Estimates for ideal, clean interfaces

ML-r²SCAN+rVV10 predicts that P6<sub>3</sub>/mmc Zr<sub>2</sub>InN(0001)/P-31c Ti<sub>3</sub>O(0001) has a work of separation of 4.01 J/m².
ML-r²SCAN+rVV10 predicts that Pnna GeAsSe(001)/C2/c LuNbO<sub>4</sub>(010) has a work of separation of 0.35 J/m².
ML-r²SCAN+rVV10 predicts that Pnma BaCO<sub>3</sub>(100)/P2<sub>1</sub>2<sub>1</sub>2<sub>1</sub> GeF<sub>2</sub>(101) has a work of separation of 0.59 J/m².
ML-r²SCAN+rVV10 gives orthorhombic perovskite-type NaTaO<sub>3</sub>(001) with a Ca(111) overlayer (remark: this method failed a lab check: a work of adhesion's change between two substrates) a work of separation of 1.61 J/m².